Cr4ZrN5 (space group I4/m), neutral N vacancy, N-rich
functional: ML-DFT (r2SCAN)
formation energy: 2.07 eV

monoclinic U2Nb2C3(31-1) slab (space group C2/m)
functional: ML-RPBE
adsorption energy of N by RPBE: -2.17 eV

amorphous Ge29Si8S34Se29
functional: ML-r²SCAN+rVV10
remark: a learned potential made the glass
density: 3.41 g/cm³

WN/ZnS(110)
functional: ML-DFT (r2SCAN)
interface energy: -0.53 J/m²

orthorhombic La4Te6Ir5Pt2 (space group Pnma)
functional: ML-r²SCAN+rVV10
shear modulus: 40.2 GPa

1L-GeSe/Mo(111)
functional: ML-r²SCAN+rVV10 with HSE06 band edges
remark: this method failed a lab check
electron barrier: 1.04 eV

amorphous Zn46Si37B17 oxide
functional: ML-DFT (r2SCAN)
remark: a learned potential made the glass
static dielectric constant: 7.20

rhombohedral Y2(SeO4)3 (space group R-3c)
functional: ML-PBEsol+U
electronic permittivity: 2.56

orthorhombic Ac2Zr2CrAsO11 (space group Pnma)
functional: ML-DFT (r2SCAN)
static dielectric constant: 20.3

NaF(110)/Pd(001) interface
functional: ML-r²SCAN+rVV10 with HSE06 band edges
electron barrier: 4.05 eV

body-centered cubic K, single platinum impurity atom
functional: ML-DFT (r2SCAN)
heat of solution from its element: 0.54 eV

tetragonal SrRuGe3 (space group P4/nmm)
functional: ML-DFT (r2SCAN)
formation energy: -0.38 eV per atom

cubic MnHfF6 (space group Fm-3m)
functional: ML-r²SCAN+U
hole mass: 9.4 m_e

amorphous Al-P-Ca-O (cation ratio Al:P:Ca = 58:22:20)
functional: ML-r²SCAN+rVV10
remark: a learned potential made the glass
density: 2.87 g/cm³

triclinic AcLaCr2Ge2MoO14 (space group P-1)
functional: ML-r²SCAN, quasi-harmonic to first order
mean linear thermal expansion at 300 K by r2SCAN: 6.1 10⁻⁶/K

tetragonal SrPbO3 (space group I4/mcm), Pb_Sr + Sr_Pb antisite pair, charge: 0
functional: ML-DFT (r2SCAN)
energy to exchange two nearby atoms: 2.53 eV

rhombohedral Ca3Se2BrCl (space group R-3m)
functional: ML-r²SCAN+rVV10
bulk modulus: 27.4 GPa

tetragonal Li4Au6Mg2As4S13(110) slab (space group I-42m)
functional: ML-DFT (r2SCAN)
ionization energy: 5.72 eV

GaN(10−10)/Os(0001) interface
functional: ML-r²SCAN+rVV10 with HSE06 band edges
electron barrier: 1.50 eV

monoclinic PbNbO3F (space group P2_1/m)
functional: ML-r²SCAN+U
electron effective mass: 1.72 electron masses

rhombohedral CdInSbTe (space group R3m), point defect Pm_In, under the most favorable growth conditions for the defect
functional: ML-r²SCAN+rVV10 with HSE06 band edges
remark: further charges may be stable
formation energy with Fermi level in mid gap: 1.71 eV

ScN(100) deposited on MnF2(110)
functional: ML-r²SCAN+rVV10
remark: this method failed a lab check
work of separation: 0.98 J/m²

tetragonal K4MnAsSe4 (space group I4/mmm), point defect V_As, under the most favorable growth conditions for the defect
functional: ML-r²SCAN+rVV10 with HSE06 band edges
remark: further charges may be stable
formation energy with Fermi level in mid gap: 0.93 eV

monoclinic BaTiGeO5 (space group P2_1/c)
functional: ML-hybrid DFT (HSE06)
electronic permittivity: 3.90